# Estimates from a network trained on simulations for known or invented materials (not simulated directly)

[ML-DFT (r2SCAN)] La₂Pd₆Sb₃ in R3m, #160: estimated bandgap = 0.00 eV
[ML-DFT (r2SCAN)] Ba₂Zn₁₅Al₂ in R-3m, #166: estimated bandgap = 0.00 eV
[ML-DFT (r2SCAN)] RbCdO₂ in P4/mmm, #123: estimated bandgap = 0.00 eV
[ML-r²SCAN+rVV10] C₁₁H₁₉NO₆ in P-1, #2: estimated bandgap = 4.28 eV